All results below come from a machine-learned surrogate that estimates what the named method would give; none is a calculation or measurement. Some random noise has been added.

With surrogate r2SCAN+rVV10, the relaxed separation energy per unit area for Pb(111) bonded to baddeleyite-structured ZrO2(-111) with N at an areal density of 2.3 nm^-2 in between (remark: this method failed a lab check: a work of adhesion's change between two substrates) is about 0.7 J m-2.
For Al(111) deposited over 8.7 atoms/nm² of S on TaSi2(11-21) (remark: not checked against measurements), surrogate DFT-r2SCAN gives the interfacial work of separation (both surfaces relaxed, impurity retained by the one that binds it more strongly) as 0.8 J m-2.
For Rh(001) in contact with LiNbO3(11-20) across an interface containing 6.1 atoms/nm² of H (remark: not checked against measurements), the film-substrate work of separation (including relaxation, with the impurity remaining on the surface where it is more stable) at the surrogate DFT-r2SCAN level of theory is 0.52 J m-2.
For the work of separation (relaxed, with the impurity staying on whichever surface gives the lower energy) for Al-terminated Ti2AlC(0001) coated with Zn(0001), with an amount of C equivalent to 0.89 ML at the boundary (remark: not checked against measurements), the surrogate DFT-r2SCAN value is about 0.5 J m-2.
